Surrogate-model predictions

P-62m Pd2Si(10-10) on R3m BaTiO3(11-20) was studied in estimated r2SCAN+rVV10 (remark: this method failed a lab check: work of separation), where its work of separation (WoS) equals 1.25 J/m^2. fcc Th(110) on top of monoclinic Ta₂Se₃(101̄) was studied in estimated r2SCAN+rVV10, where its work of separation (WoS) equals 1.79 J/m^2. Within estimated r2SCAN+rVV10, tetragonal Zr₂Ni(101) on top of monoclinic BaBiO₃(010) (remark: this method failed a lab check: work of separation) is found to have a work of separation (WoS) of 4.34 J/m^2. Within estimated r2SCAN+rVV10, cubic AcH₂(111) on top of cubic Rb₂PbCl₆(110) (remark: this method failed a lab check: work of separation) is found to have a work of separation (WoS) of 2.7 J/m^2. hexagonal LaGa₂(101̄1) on top of cubic SrF₂(110) was studied in estimated r2SCAN+rVV10 (remark: this method failed a lab check: work of separation), where its work of separation (WoS) equals 0.69 J/m^2. F-43m BP(110) on P-3m1 Mg3Sb2(0001) was studied in estimated r2SCAN+rVV10, where its work of separation (WoS) equals 0.86 J/m^2. cubic YB₁₂(110) on top of hexagonal V₂AlC(0001) was studied in estimated r2SCAN+rVV10, where its work of separation (WoS) equals 5.24 J/m^2. Within estimated r2SCAN+rVV10, R-3c TeO3(0001) on P312 SrGeTeO6(0001) is found to have a work of separation (WoS) of 1.65 J/m^2. Within estimated r2SCAN+rVV10, C15 HfMo₂(111) on top of antifluorite K₂S(111) (remark: this method failed a lab check: work of separation) is found to have a work of separation (WoS) of 1.41 J/m^2. cubic Fe₃O₄(100) on top of cubic ScSe(100) was studied in estimated r2SCAN+rVV10, where its work of separation (WoS) equals 1.77 J/m^2. cubic Cu₃NbSe₄(110) on top of cubic Li₂Te(110) was studied in estimated r2SCAN+rVV10, where its work of separation (WoS) equals 0.63 J/m^2. Within estimated r2SCAN+rVV10, Pnma BaCu2S2(001) on Pnma SnSe(100) is found to have a work of separation (WoS) of 0.69 J/m^2.